Estimated by a model fitted to DFT

When Sc on Hf's site next to interstitial Co in monoclinic HfO2 (P21/c) is calculated with estimated HSE06 hybrid DFT, the binding energy (positive if they attract) (Sc_Hf(-1) + Co_i(+3) → Sc_Hf–Co_i(+2)) is 1.16 eV. When Ta substituting for Ga neighboring Mn substituting for Ga in GaN (gallium nitride) is calculated with surrogate HSE06 hybrid DFT, the binding energy (positive if they attract) (Mn_Ga(-1) + Ta_Ga(+1) → Mn_Ga–Ta_Ga(0)) is 0.89 eV.